Predictions of a model fitted to DFT for possibly hypothetical materials (not calculations)

Task: estimate the ML-r2SCAN result for PdCaTiMg (F4̄3m).
Answer: rms Fermi velocity 2.20 ×10⁵ m/s